MgZrN2 (#166) by ML-r²SCAN → ε_elec from r2SCAN 7.61
RbNpS4 (#14) by ML-r²SCAN → predicted Eg 0.72 eV
amorphous Si60Li25B15 oxide by ML-r²SCAN+rVV10 (remark: a learned potential made the glass) → Young's modulus 59 GPa
C16H14F2O3S(001) surface (#1) by ML-r²SCAN+rVV10 → E_surf 0.09 J m⁻²
NaSmSe2 (Cm) by ML-HSE06 (remark: 4f levels left out) → predicted Eg 2.50 eV
Rh host with Mn solute at T = 500 K by ML-r²SCAN → grain-boundary segregation free energy ΔG_seg -0.14 eV
FeCrSO6 (C2) by ML-r²SCAN and HSE06 → optical dielectric constant 4.40
Hf6Ga3Ge5Si2Te2 (#119) by ML-r²SCAN+rVV10 → ΔEf -0.65 eV atom⁻¹